Estimates, from a fitted model

Columns: ML-estimated highest phonon frequency [wavenumbers]; ML-estimated formation enthalpy [eV/atom]
Zn(CS)2 is 1600 -0.04
VInMoO7 (P-1) is 1000 -2.1
ZnAg(SeO4)2 is 910 -0.9
BSbO4 (P2_1/c) is 1200 -2.0
MnAsSe3 is 290 -0.42
Ga6Te (Pmna) is 250 -0.16
Ba2Ti5SnO14 is 850 -3.2
LiYCl4 is 300 -2.4
NbIrTe3.96Ni0.04 is 250 -0.38
TbSnGe is 210 -0.71
ScAsS4 is 450 -0.9
CoNa(SO4)2 is 1300 -1.6
Na2Be0.4Zn0.6O2 is 800 -1.9
CrBa2TeO6 is 740 -2.4
DyInO3 is 620 -2.9
Fe1.01Te0.37Se0.63 is 270 -0.28